A fitted model's guesses:

Calculations on Cu3NiO(AsO4)2 (P21/c, No. 14) with ML-r2SCAN+U yield a K_0 of 113 GPa.
With ML-HSE06, we obtain for Cs6PdSe2S2 (Immm) an E_f of -1.1 eV atom⁻¹.
With ML-r2SCAN+rVV10, we obtain for P-4m2 HgCdTe2(001) [zincblende (100)] on Ia-3 Ho2O3(110) (remark: this method failed a lab check) a work per unit area to separate the interface into two free surfaces of 0.5 J m-2.
Calculations on the Al_Sn defect in Ag2MgSnS4 (I-4, No. 82) with ML-HSE06 (remark: further charges may be stable) yield a (0/-1) acceptor level above the valence band of 0.2 eV.